Approximate values from a learned model for possibly hypothetical materials (not calculations)

Formula & Symmetry & Method & Remark & Result \\
\hline
1L MoTe₂ supported on NiSi₂ (110) & - & ML-r2SCAN+rVV10 with HSE06 band edges & this method failed a lab check & Schottky barrier to the conduction band 0.81 eV \\
Mg₄SiP₄ & P4₂/nmc & ML-DFT-HSE06 & - & estimated bandgap 1.36 eV \\